Properties predicted by machine learning for real and hypothetical materials (not calculations):

Crystal & Symmetry & Case & Theory & Remark & Result \\
\hline
amorphous Sc0.9Hf0.1O1.55 on GaN & - & - & ML-r²SCAN with hybrid band edges & a learned potential made the glass; this method failed a lab check & electron barrier 1.7 eV \\
Al$_{18}$AuBa$_5$Fe & Cm, #8 & - & ML-DFT-r2SCAN & - & bulk modulus 55 GPa \\
Be$_9$Hg$_3$Nb$_4$O$_{18}$ (113) & Pmmm, #47 & - & ML-DFT-r2SCAN & - & surface energy 1.1 J/m2 \\
AgRh$_5$Si$_4$ & P4/mmm, #123 & - & ML-DFT-r2SCAN & - & shear modulus 76 GPa \\
In$_2$Mn$_2$O$_7$ & C2/m, #12 & missing Mn atom & ML-r²SCAN with HSE06 band edges & further charges may be stable & transition level above valence band (+1/0) 1.5 eV \\
GeIn$_4$S$_4$ & Pa$\bar{3}$, #205 & - & ML-DFT-r2SCAN & - & electronic permittivity 7.5 \\
Co$_{40}$Ge$_{19}$As$_{41}$ glass (at.%) & - & - & ML-r²SCAN+rVV10 & a learned potential made the glass & density 6.7 g/cm³ \\
B2Al4O9 & Pbam & neutral O vacancy, O-rich & ML-DFT-r2SCAN & - & defect formation energy 6.7 eV \\
Ga$_2$S$_3$ & R$\bar{3}$c, #167 & diffusion of interstitial Ga, ion charge: 3, path: the easiest & ML-HSE06 on a learned potential's paths & - & migration barrier 1.1 eV \\
langasite-type Al$_3$Ca$_3$NbO$_{14}$Si$_2$ & - & H at an interstitial site & ML-DFT-HSE06 & further charges may be stable & transition level above valence band (0/-1) 4.8 eV \\
MoSSe & R3m, #160 & substitutional Nb impurity at the Mo site & ML-r²SCAN+rVV10 with HSE06 band edges & further charges may be stable & transition level above valence band (+1/0) 0.0 eV \\
tetragonal zinc tin hafnium arsenide (Zn2SnHfAs4) & I-42m, tetragonal & - & ML-DFT-r2SCAN & - & estimated band gap 1.0 eV \\
RbCu2VS4 & Ama2 & F on S's site & ML-r²SCAN with HSE06 band edges & further charges may be stable & transition level above valence band (+1/0) 0.9 eV \\
LaZn/Ge (100) Schottky junction & - & - & ML-r²SCAN with HSE06 band edges & this method failed a lab check & electron barrier 0.3 eV \\
a-Al$_2$O$_3$ covered by MgRu, with 4.5 O/nm² at the interface & - & - & ML-DFT-r2SCAN & a learned potential made the glass & unrelaxed work of separation 2.9 J/m² \\
Cu$_5$GaO$_4$ (1$\bar{1}$0) & P1, #1 & - & ML-DFT-r2SCAN & - & adsorption energy of O by r2SCAN 1.6 eV \\
FeS$_2$ & Pa$\bar{3}$, #205 & - & ML-r²SCAN+rVV10 & - & estimated band gap 0.9 eV \\
Sc13ZnCoNi2Pt10 & Cmmm & neutral Sc vacancy, Sc-rich & ML-DFT-r2SCAN & - & defect formation energy 2.2 eV \\
BiGeMgO$_5$ & P$\bar{1}$, #2 & 300 K & ML-r²SCAN+U & - & isotopically pure lattice thermal conductivity 4 W/(m K) \\
amorphous Nb47P22La20Ti11 oxide & - & - & ML-r²SCAN+rVV10 & a learned potential made the glass & formation energy -3.0 eV/atom \\
amorphous Fe64P16W13Ta7 & - & - & ML-DFT-r2SCAN & a learned potential made the glass; the modulus is about 15% above a fully relaxed glass's & Young's modulus 160 GPa \\
B$_4$Be$_4$Ir$_5$ & I4/mmm, #139 & - & ML-DFT-r2SCAN & - & energy of formation -0.4 eV/atom \\
BiGaO$_3$/LaAl$_{0.25}$Sc$_{0.75}$O$_3$, coherently strained to (001)-oriented CaTiO$_3$ & - & - & an ML model of a dielectric-dependent hybrid with spin–orbit coupling & this method failed a lab check & hole barrier from the first layer into the second 1.0 eV \\
La8CaAl7O24 & Pm-3m & neutral O vacancy, O-rich & ML-DFT-r2SCAN & - & defect formation energy 0.2 eV \\
Rh (111) deposited on LaOBr (001) & - & - & ML-r²SCAN+rVV10 with HSE06 band edges & - & electron barrier 1.7 eV \\
BrCsF$_6$ & R$\bar{3}$, #148 & - & ML-DFT-r2SCAN & - & energy of formation -1.5 eV/atom \\
AlSb/In$_{0.25}$Al$_{0.75}$As$_{0.75}$Sb$_{0.25}$, coherently strained to (001)-oriented GaAs & - & - & ML-HSE06 with spin–orbit coupling & this method failed a lab check & electron barrier from the first layer into the second 0.2 eV \\
BaCd$_2$HgS$_4$ (012) & Pc, #7 & - & ML-r²SCAN+rVV10 & - & surface energy 0.5 J/m2 \\
MoFe6Sn4 & I4/mmm & (112) surface & ML-DFT-r2SCAN & - & adsorption energy of O by r2SCAN -0.8 eV \\
As$_4$Cs$_{10}$Mo$_8$N$_{15}$Ti$_2$ & R3m, #160 & - & ML-DFT-r2SCAN & - & bulk modulus 43 GPa \\
AlHf$_3$ & Pm$\bar{3}$n, #223 & - & ML-DFT-r2SCAN & - & energy of formation -0.2 eV/atom \\
amorphous Ta47Si22Cu16Hf15 oxide & - & - & ML-DFT-r2SCAN & a learned potential made the glass & static dielectric constant 13 \\